# Properties predicted by machine learning for possibly hypothetical materials (not simulated directly)

[ML-DFT (r2SCAN)] Li3Sc3HfSe8 (R-3m), (01-12) surface: ionization energy = 5.77 eV
[ML-hybrid DFT (HSE06)] Ba3DyNb3O12 (R3m) (remark: 4f levels left out): estimated band gap = 4.37 eV
[ML-DFT (r2SCAN)] Fe2MnPt2CuGa2 (P-4m2): plasma frequency = 5.34 eV
[an ML model of a learned potential] amorphous SiTiScOxNy (Si:Ti:Sc = 57:31:12, O:N = 60:40): density = 3.26 g/cm³